{"compound": "CaMg2Fe(PO4)3", "space_group": "Imma", "method": "ML-r²SCAN+U and PBEsol+U", "frequency of the highest polar LO mode [1/cm]": 1203}
{"compound": "Sr2Ag2Se3", "space_group": "C2/m", "method": "ML-r²SCAN+rVV10 and r²SCAN", "frequency of the highest polar LO mode [1/cm]": 197}